Estimates for ideal, clean interfaces

## Im-3m Fe(110) on R-3m Ca2AsI(10-14)
surrogate r²SCAN+rVV10 results
remark: this method failed a lab check: work of separation
ideal work of separation: 1.47 J m⁻²